Machine-learning estimates, not calculations

Calculations on BaWO₄ (101) (scheelite structure) with a RuAl (110) overlayer with ML-r2SCAN+rVV10 (remark: this method failed a lab check: a work of adhesion's change between two substrates) yield a work of separation of 0.54 J/m².
With ML-r2SCAN+rVV10, we obtain for I4/mcm Hf2Ge(112) on Immm CsS(010) (remark: this method failed a lab check: work of separation) a work of separation of 2.22 J/m².
With ML-r2SCAN+rVV10, we obtain for the As₂Se₃ (010)/InP (110) interface a work of separation of 0.4 J/m².
With ML-r2SCAN+rVV10, we obtain for the MgAu (110)/HfB₂ (0001) interface a work of separation of 3.42 J/m².
Calculations on Nb-terminated NbB₂ (0001) (aluminium diboride structure) with a Ta (110) overlayer with ML-r2SCAN+rVV10 (remark: this method has passed no lab check, and failed one on pairs that react) yield a work of separation of 5.57 J/m².
Calculations on Immm Ti3B4(001) on F-43m AlAs(110) with ML-r2SCAN+rVV10 (remark: this method failed a lab check: work of separation) yield a work of separation of 2.08 J/m².
With ML-r2SCAN+rVV10, we obtain for I4/mmm Pa(110) on P63/mmc WSe2(0001) (remark: this method failed a lab check: work of separation) a work of separation of 1.49 J/m².
With ML-r2SCAN+rVV10, we obtain for Pm-3m TiRe(110) on R-3m AgInO2(01-12) (remark: this method failed a lab check: work of separation) a work of separation of 2.89 J/m².
Calculations on Al-terminated AlB₂ (0001) (aluminium diboride structure) with a RuAl (110) overlayer with ML-r2SCAN+rVV10 (remark: this method has passed no lab check, and failed one on pairs that react) yield a work of separation of 4.27 J/m².
With ML-r2SCAN+rVV10, we obtain for the Co₂AlSi₂ (011̄1)/Ag₂F (011̄1) interface a work of separation of 1.96 J/m².
With ML-r2SCAN+rVV10, we obtain for Fd-3m MgCu2(111) on Cmc21 Ag5SbS4(110) (remark: this method failed a lab check: work of separation) a work of separation of 1.93 J/m².
Calculations on C2/m NbSb2(20-1) on P-421c Pd4Se(110) with ML-r2SCAN+rVV10 yield a work of separation of 2.87 J/m².
Calculations on the Rb₂S (110)/Ho₂O₂Se (011̄1) interface with ML-r2SCAN+rVV10 yield a work of separation of 0.48 J/m².
With ML-r2SCAN+rVV10, we obtain for Pnma MoO3(100) on F-43m NbRuSb(110) a work of separation of 2.05 J/m².
Calculations on the V₃Sb (110)/YGa₂ (112̄0) interface with ML-r2SCAN+rVV10 yield a work of separation of 3.69 J/m².
Calculations on the cubic ZrO₂ (110)/SnWO₄ (010) interface with ML-r2SCAN+rVV10 yield a work of separation of 1.34 J/m².